ML-r²SCAN+rVV10 gives a (110) slab of PtTe₂ (platinum telluride) (Pa3̄, #205) a work function Φ of 4.8 eV.
ML-DFT-PBEsol predicts that a (100) slab of Mn₆CoIr intermetallic (Cmmm, #65) has a work function Φ of 4.8 eV.
ML-DFT-r2SCAN predicts that a (112) slab of Pd₃Cu₃Ga₂ intermetallic (P4̄m2, #115) has a work function Φ of 4.8 eV.
ML-DFT-r2SCAN gives a (114) slab of RuAl₃ intermetallic (I4/mmm, #139) a work function Φ of 4.4 eV.